Calculated results with some random noise added

Compound & System & Theory & Remark & Result \\
\hline
monoclinic HfO2 & C-on-O substitution immediately neighbouring substitutional W on the Hf site & approximate HSE06 & some electrons of C_O–W_Hf(-4) may be the host's own; C_O–W_Hf can rearrange into a lower defect & binding energy (positive if they attract) (C_O(-2) + W_Hf(-1) + e⁻ → C_O–W_Hf(-4)) -0.07 eV \\
Si-I & interstitial Na atom and Pt on the Si sublattice side by side & approximate HSE06 & - & binding energy associated with Pt_Si(-1) + Na_i(+1) + e⁻ → Pt_Si–Na_i(-1) 0.8 eV \\